According to ML-DFT (r2SCAN), NaSrSnSe in P1 has a shear modulus G of 16.3 GPa.
According to an ML model of the study of a defect (r2SCAN, against HSE06's band edges), Sb on Ge's site in MgGeAs2 in I-42d (remark: further charges may be stable) has a ΔH_f of the defect at E_F = E_VBM + E_g/2 in its most favorable growth limit of 0.82 eV.
According to ML-r2SCAN+rVV10 with HSE06 band edges, Ge(110) (Fd-3m) deposited on CdSe(10-10) (P63mc) has a VBM of Ge relative to CdSe of 1.44 eV.
According to ML-r2SCAN+rVV10 with HSE06 band edges, RuAl(110) on Si3N4(10−10) (α-silicon nitride structure) has an n-SBH of 3.95 eV.
According to ML-r2SCAN+U+rVV10, monoclinic CrO3 in #12 (remark: without LO-TO splitting) has a highest phonon wavenumber at q = 0 (without LO–TO splitting) of 1117 cm⁻¹.
According to ML-hybrid DFT (HSE06), rhombohedral SrTl2O2 in #166 has an ε_inf of 6.09.
According to ML-r2SCAN+U, rhombohedral PuRbF6 in #148 has an enthalpy of formation of -3.39 eV atom⁻¹.
At the ML-hybrid DFT (HSE06) level, SrY3Pd8CN13 in P3 shows an estimated band gap E_g of 0.10 eV.
At the ML-r2SCAN+rVV10 level, cubic AlAg2ClO6 in #225 shows a shear modulus G of 85 GPa.
At the ML-optB86b-vdW level, monoclinic GeSe3 in #11 shows an enthalpy of formation of -0.06 eV atom⁻¹.
At the ML-r2SCAN+rVV10 level, the (01-15) surface of Al4Sn3S in R-3m shows a surface energy of 0.51 J/m².
According to ML-DFT (r2SCAN), tetragonal Pd9NbSc2 in #123 has a shear modulus G of 83 GPa.
According to ML-DFT (r2SCAN), the (01-18) surface of Ti2AlB5 in R-3m has a workfunction of 4.32 eV.
At the ML-DFT (r2SCAN) level, a stack with a mixed oxide of sodium (75%) and promethium (25%) between amorphous SiO2 and amorphous HfO2 (remark: a learned potential made the glass; this method failed a lab check; the HfO2 is largely crystalline) shows a V_th shift of -1.371 V.
According to ML-r2SCAN+rVV10, a (001)-oriented tetragonal Ag2Al3 surface in #139 has a surface energy of 1.12 J/m².
According to ML-DFT (r2SCAN), a (101)-oriented monoclinic AgTaBa2GeO8 surface in #11 has a surface energy of 0.73 J/m².